Calculated results with some random noise added

According to approximate HSE06, one Sn atom in place of a host Si atom next to substitutional Pt on the Si site in silicon has a thermodynamic 0/-1 level above the valence band of 1.19 eV. According to approximate HSE06, a F_i interstitial beside As replacing a N atom in wurtzite GaN (remark: the host may rearrange around As_N–F_i(+1); As_N–F_i can rearrange into a lower defect; the host may rearrange around As_N–F_i(+3)) has a +3/+1 ionization level above the VBM of 0.78 eV. According to approximate HSE06, substitutional Ta on the Hf site next to F occupying one O site in HfZrO4 (space group Pc) (an ordered alloy) has a +2/+1 charge-state transition energy above the VBM of 4.23 eV. At the approximate HSE06 level, a nearest-neighbor pair of a Mg_Si substitution and a Ge_Si substitution in β-Si3N4 (remark: Ge_Si–Mg_Si(-2) is lower with its parts further apart; Ge_Si–Mg_Si(-4) has rearranged away from the named sites; some electrons of Ge_Si–Mg_Si(-4) may be the host's own; Ge_Si–Mg_Si(-4) may not be converged) shows a thermodynamic charge transition level (-2/-4) from the valence band of 5.53 eV. At the approximate HSE06 level, substitutional sodium on the calcium sublattice in fluorite CaF2 shows a (0/-1) level measured from the valence band maximum of 1.49 eV. At the approximate HSE06 level, the Re_W substitutional defect in the first coordination shell of the Se monovacancy in 2H-WSe2 (space group P63/mmc) shows a ε(0/-1) − E_V of 0.61 eV. At the approximate HSE06 level, interstitial O paired with interstitial O in crystalline InGaZnO4, with Ga and Zn ordered in rows shows a +2/0 thermodynamic level (from VBM) of 0.77 eV. At the approximate HSE06 level, an extra, interstitial H atom in c-BAs shows a +1/0 charge-state transition energy above the VBM of 0.29 eV. At the approximate HSE06 level, In on Sn's site next to Zn on Sn's site in rutile SnO2 (remark: the host may rearrange around In_Sn–Zn_Sn(0); the host may rearrange around In_Sn–Zn_Sn(-1)) shows a 0/-1 ionization level above the VBM of 1.18 eV. According to approximate HSE06, one N atom in place of a host O atom directly beside the La-on-Hf substitution in monoclinic HfO2 (remark: La_Hf–N_O(+2) has rearranged away from the named sites; the host may rearrange around La_Hf–N_O(+2); La_Hf–N_O(+1) has rearranged away from the named sites; the host may rearrange around La_Hf–N_O(+1)) has a +2/+1 level, VBM-referenced of 1.4 eV. At the approximate HSE06 level, an Al_Y substitution in cubic Y2O3 (space group Ia-3) shows a E(+2/+1) − E_VBM of 0.48 eV. At the approximate HSE06 level, O vacancy in monoclinic ZrO2 (space group P21/c) shows a (+1/0) level measured from the valence band maximum of 4.12 eV. According to approximate HSE06, substitutional Be on the B site immediately neighbouring the B-on-N substitution in bulk hexagonal BN (remark: B_N–Be_B(+1) may not be converged) has a +1/0 charge-state transition energy above the VBM of 2.06 eV. According to approximate HSE06, P on C's site next to Si on C's site in diamond has a transition level above valence band (+1/-1) of 4.37 eV. At the approximate HSE06 level, the Ti_Si-N_i complex in 4H-SiC (remark: Ti_Si–N_i can rearrange into a lower defect) shows an energy of the 0/-1 transition above the valence band top of 1.6 eV. According to approximate HSE06, P in place of one Si atom next to an extra, interstitial H atom in zircon-type HfSiO4 has a transition level above valence band (0/-2) of 5.72 eV. At the approximate HSE06 level, a complex of the O vacancy and a vacant O site in β-Ga2O3 (remark: v_O–v_O(+4) has rearranged away from the named sites) shows a ε(+4/+2) referenced to the valence band edge of 2.41 eV. According to approximate HSE06, Y substituting for Al as a nearest neighbour of the N_O substitutional defect in alpha-Al2O3 (remark: N_O–Y_Al(+4) may not be converged; the host may rearrange around N_O–Y_Al(+3); the host may rearrange around N_O–Y_Al(+4)) has an energy of the +4/+3 transition above the valence band top of 0.72 eV. According to approximate HSE06, a vacancy on the indium site beside nitrogen on the phosphorus site in zinc-blende InP (remark: N_P–v_In can rearrange into a lower defect) has a -2/-3 level, VBM-referenced of 0.97 eV. According to approximate HSE06, zirconium substituting for lanthanum paired with a missing oxygen atom in hexagonal La2O3 has a ε(+2/+1) referenced to the valence band edge of 4.23 eV. According to approximate HSE06, Be on Al's site next to Be on Al's site in zinc-blende AlAs has a transition level above valence band (0/-1) of 0.16 eV. At the approximate HSE06 level, Be substituting for Al paired with Mg on the Al site in wurtzite AlN shows a (0/-1) level measured from the valence band maximum of 0.64 eV. According to approximate HSE06, a vacancy left by a missing Ge atom as a nearest neighbour of a vacancy left by a missing Si atom in zinc-blende SiGe (an ordered alloy) (remark: v_Ge–v_Si can rearrange into a lower defect) has a -2/-3 thermodynamic level (from VBM) of 1.01 eV. According to approximate HSE06, the Ga_Ti-Nb_Ti complex in rutile TiO2 (remark: sensitive to the host's soft mode) has an energy of the 0/-1 transition above the valence band top of 2.87 eV.